Values estimated by a neural network for materials that may not exist (not simulated directly)

Calculations on a divanadium hydride/4H-SiC(0001) stack with ML-r2SCAN meta-GGA yield an energy per unit interface area of 1.39 J/m². With ML-r2SCAN meta-GGA, we obtain for the (11-20) face of IrBa4O6 [R-3c] (from the bulk band edges) a VBM depth below vacuum of 2.08 eV. Calculations on PuBa2TlO6 [C2/m] with ML-HSE06 hybrid DFT yield an E_f of -2.42 eV per atom. Calculations on FePtCu3Se3 [R3m] with ML-r2SCAN meta-GGA (remark: without LO-TO splitting) yield a highest-frequency Γ mode without LO–TO splitting of 271 1/cm.